* trigonal Ti$_5$GaGeP$_4$ (P31m, no. 157): ML-DFT (r2SCAN) reflectance (450 nm) 46.6 %
* SrIrNiGe2 (I-4m2): ML-DFT (r2SCAN) reflectance (450 nm) 40.4 %
* tetragonal Eu$_2$Pt$_3$RhSb$_4$ (P4/mmm, no. 123): ML-DFT (r2SCAN) reflectance (450 nm) 40.6 %
* tetragonal Mg$_5$Ni$_9$Ag$_2$GePt (P-4m2, no. 115): ML-DFT (r2SCAN) reflectance (450 nm) 47.5 %
* tetragonal PrNbC (P4/nmm, no. 129): ML-DFT (r2SCAN) reflectance (450 nm) 41.6 %
* orthorhombic Ba$_4$SnBi$_5$ (Cmcm, no. 63): ML-r2SCAN+rVV10 reflectance (450 nm) 43.6 %
* rhombohedral Ni$_2$GeAs (R-3m, no. 166): ML-r2SCAN+rVV10 reflectance (450 nm) 50.4 %
* monoclinic Mg$_2$Ir$_2$Si (C2/c, no. 15): ML-DFT (r2SCAN) reflectance (450 nm) 43.9 %
* tetragonal Er$_4$Co$_3$Rh$_{16}$ (P4/mmm, no. 123): ML-DFT (r2SCAN) reflectance (450 nm) 59.4 %
* Ba3Sr3InAu (P63/mmc): ML-DFT (r2SCAN) reflectance (450 nm) 47.1 %
* tetragonal KPd$_4$P$_3$ (P4/mmm, no. 123): ML-DFT (r2SCAN) reflectance (450 nm) 40.0 %
* cubic Mn$_{12}$AlSn$_3$Ir$_8$ (Fd-3m, no. 227): ML-DFT (r2SCAN) reflectance (450 nm) 50.1 %
* orthorhombic LaFe$_5$Si$_2$ (Immm, no. 71): ML-DFT (r2SCAN) reflectance (450 nm) 50.5 %
* trigonal Y$_2$Au$_4$ZnBi (P-3m1, no. 164): ML-DFT (r2SCAN) reflectance (450 nm) 51.8 %
* tetragonal Pd$_5$InP (P4/mmm, no. 123): ML-DFT (r2SCAN) reflectance (450 nm) 56.4 %
* tetragonal CrIrS$_4$ (P4mm, no. 99): ML-r2SCAN+U reflectance (450 nm) 37.3 %
* trigonal K$_3$CaTe$_2$S$_9$ (P-3m1, no. 164): ML-DFT (r2SCAN) reflectance (450 nm) 26.9 %
* hexagonal ZrGeB (P-62m, no. 189): ML-DFT (r2SCAN) reflectance (450 nm) 50.8 %
* tetragonal Pd$_7$SnGe$_2$ (I4/mmm, no. 139): ML-DFT (r2SCAN) reflectance (450 nm) 53.1 %
* monoclinic Sr$_6$SnNb$_2$S$_3$ (C2/m, no. 12): ML-DFT (r2SCAN) reflectance (450 nm) 34.2 %
* cubic GaNiIrZn (F-43m, no. 216): ML-DFT (r2SCAN) reflectance (450 nm) 46.6 %
* monoclinic Ca$_4$RuIn$_2$ (C2/m, no. 12): ML-DFT (r2SCAN) reflectance (450 nm) 52.0 %
* trigonal Ce$_2$YO$_3$ (P-3m1, no. 164): ML-DFT (r2SCAN) reflectance (450 nm) 50.8 %
* tetragonal CaCu$_4$Sn$_2$ (I4/mcm, no. 140): ML-DFT (r2SCAN) reflectance (450 nm) 54.1 %